ML estimates for materials that may not exist

hexagonal Cu₃S₂O₆Cl₂ (space group P6₃mc, No. 186) by ML-HSE => n 1.82
orthorhombic Ta₂Sr₂O₇ (space group Cmc2₁, No. 36) by ML-r²SCAN => n 2.03
triclinic CoLi₆SrC₃O₁₁ (space group P1̄, No. 2) by ML-r²SCAN => n 1.657
monoclinic Co₈Cr₂Cs₁₁F₃₃ (space group C2, No. 5) by ML-HSE => n 1.541
rhombohedral Bi₃YTe₆ (space group R3m, No. 160) by ML-r2SCAN, of the electrons alone, at long wavelengths => n 4.22
Ba4HfTi3O12 (space group R3m) by ML-r2SCAN, of the electrons alone, at long wavelengths => n 2.24
tetragonal MgBi₂BaS₅ (space group I4/mcm, No. 140) by ML-r²SCAN => n 2.88
Mg2AsN3 (space group Cmc21) by ML-HSE => n 2.07